| compound | symmetry | method | remark | result |
|---|---|---|---|---|
| Ba2 Ge2 Mn1 O1 S6 | P4̄2₁m | ML-r2SCAN meta-GGA | - | effective hole mass 12 m_0 |
| BaMn(CO3)F2 | P63/m | ML-r2SCAN+U | - | electron band mass 1.1 m_0 |
| CsK2I3 | Pnma | ML-PBE0 | - | ΔHf -1.6 eV atom⁻¹ |
| Al₀.₄B₀.₃₅Si₀.₂₅Ox glass | - | ML-r2SCAN+rVV10 | a learned potential made the glass | Young's modulus 69 GPa |
| P2 Pt1 Rb2 | Cmcm | ML-r2SCAN+rVV10 | - | shear modulus of elasticity 13 GPa |
| GaPb on amorphous ZrO2 | - | ML-r2SCAN meta-GGA | a learned potential made the glass; this method failed a lab check | effective workfunction Φ_eff 4.1 eV |
| Cl1 O4 V1 | Cmcm | ML-r2SCAN+U | - | predicted Eg 1.2 eV |
| Eu1 O3 | Aea2 | ML-r2SCANh | without LO-TO splitting | highest-frequency Γ mode without LO–TO splitting 1013 1/cm |